# Estimates from a network trained on simulations

[ML-r²SCAN+rVV10 and HSE06] C9H11Cl2NO2 in P21/c: static k value = 3.94
[ML-r²SCAN] orthorhombic NaLi2VO4 in Pmn21: static k value = 6.27
[ML-r²SCAN+U and HSE06] monoclinic Zr2Mn4VSn6O20 in P21/c: static k value = 18.4
[ML-r²SCAN and r²SCAN+rVV10] triclinic ZnInGaTeSe3 in P1: static k value = 10.4